amorphous 72.6TeO₂–14.6La₂O₃–12.7Ga₂O₃ (mol%) | ML-r2SCAN meta-GGA (remark: a learned potential made the glass) | DC dielectric constant 17.2
amorphous 33.6Al₂O₃–44.8HfO₂–15.7La₂O₃–6SiO₂ (mol%) | ML-r2SCAN meta-GGA (remark: a learned potential made the glass) | DC dielectric constant 15.0
amorphous 49HfO₂–29SiO₂–22ZrO₂ (mol%) | ML-r2SCAN meta-GGA (remark: a learned potential made the glass) | DC dielectric constant 14.0
a-Si₀.₄₃Ta₀.₃₃Ba₀.₁₄B₀.₁O₀.₇₇₁N₀.₈₀₃ | ML-r2SCAN meta-GGA (remark: a learned potential made the glass) | DC dielectric constant 12.8
amorphous La71W29 oxynitride with 37% N | ML-r2SCAN meta-GGA (remark: a learned potential made the glass) | DC dielectric constant 23.2
a-As₁₉Ga₅Se₇₆ | ML-r2SCAN meta-GGA (remark: a learned potential made the glass) | DC dielectric constant 10.4
amorphous 47.3La₂O₃–34.5Nb₂O₅–18.2TiO₂ (mol%) | ML-r2SCAN meta-GGA (remark: a learned potential made the glass) | DC dielectric constant 23.1
amorphous Ga31Ta69 | ML-r2SCAN meta-GGA (remark: a learned potential made the glass) | DC dielectric constant 18.7
a-Si₀.₅₃Ba₀.₃₁B₀.₁₆O₀.₈₂₂N₀.₅₂₅ | ML-r2SCAN meta-GGA (remark: a learned potential made the glass) | DC dielectric constant 9.6
amorphous Hf91Ba9 oxide | ML-r2SCAN meta-GGA (remark: a learned potential made the glass) | DC dielectric constant 18.1
amorphous 37.9In₂O₃–35.9WO₃–26.2SnO₂ (mol%) | ML-r2SCAN meta-GGA (remark: a learned potential made the glass) | DC dielectric constant 15.4
amorphous Bi74Nb14La12 oxide | ML-r2SCAN meta-GGA (remark: a learned potential made the glass) | DC dielectric constant 26.7
amorphous 83TiO₂–9SiO₂–8PbO (mol%) | ML-r2SCAN meta-GGA (remark: a learned potential made the glass) | DC dielectric constant 27.0
a-Ti₀.₅₉B₀.₂₁Mg₀.₂O₁.₀₇₁N₀.₄₁₆ | ML-r2SCAN meta-GGA (remark: a learned potential made the glass) | DC dielectric constant 21.1
amorphous 77.3TiO₂–22.7Bi₂O₃ (mol%) | ML-r2SCAN meta-GGA (remark: a learned potential made the glass) | DC dielectric constant 31.8
amorphous 32.5La₂O₃–50.3ZrO₂–17.2BaO (mol%) | ML-r2SCAN meta-GGA (remark: a learned potential made the glass) | DC dielectric constant 22.9
amorphous 52SiO₂–32HfO₂–16WO₃ (mol%) | ML-r2SCAN meta-GGA (remark: a learned potential made the glass) | DC dielectric constant 7.37
amorphous 51B₂O₃–49K₂O (mol%) | ML-r2SCAN meta-GGA (remark: a learned potential made the glass) | DC dielectric constant 6.60
amorphous 56Ta₂O₅–44P₂O₅ (mol%) | ML-r2SCAN meta-GGA (remark: a learned potential made the glass) | DC dielectric constant 11.7
a-Ge₂₀S₃₁Ga₄₉ | ML-r2SCAN meta-GGA (remark: a learned potential made the glass) | DC dielectric constant 17.1
a-Si₀.₉₄Y₀.₀₆O₁.₈₂₆N₀.₀₉₆ | ML-r2SCAN meta-GGA (remark: a learned potential made the glass) | DC dielectric constant 4.58
amorphous Al43Si22Hf21Ti14 oxide | ML-r2SCAN meta-GGA (remark: a learned potential made the glass) | DC dielectric constant 10.6
a-Si₂₇Ga₂₃Te₂₉Se₂₁ | ML-r2SCAN meta-GGA (remark: a learned potential made the glass) | DC dielectric constant 11.9
amorphous N58Ni42 oxynitride with 50% N | ML-r2SCAN meta-GGA (remark: a learned potential made the glass) | DC dielectric constant 9.6
amorphous 44.9Al₂O₃–34.8HfO₂–20.3SiO₂ (mol%) | ML-r2SCAN meta-GGA (remark: a learned potential made the glass) | DC dielectric constant 10.1
a-Ge₁₆Sb₇Te₅₇Se₂₀ | ML-r2SCAN meta-GGA (remark: a learned potential made the glass) | DC dielectric constant 24.2
a-Si₇₇H₁₃N₁₀ (density 1.966 g/cm³) | ML-r2SCAN meta-GGA (remark: a learned potential made the glass) | DC dielectric constant 12.6
amorphous 71SiO₂–11.6Al₂O₃–11.6B₂O₃–5.8Li₂O (mol%) | ML-r2SCAN meta-GGA (remark: a learned potential made the glass) | DC dielectric constant 4.55
a-Sn₄₅Sb₁₉Si₂₃Te₁₃ | ML-r2SCAN meta-GGA (remark: a learned potential made the glass) | DC dielectric constant 27.7
a-Si₄₇N₂₄B₁₅C₁₄ (density 2.581 g/cm³) | ML-r2SCAN meta-GGA (remark: a learned potential made the glass) | DC dielectric constant 13.7
amorphous 58ZrO₂–42WO₃ (mol%) | ML-r2SCAN meta-GGA (remark: a learned potential made the glass) | DC dielectric constant 16.0
a-Si₈₁N₇O₇H₅ (density 2.172 g/cm³) | ML-r2SCAN meta-GGA (remark: a learned potential made the glass) | DC dielectric constant 13.9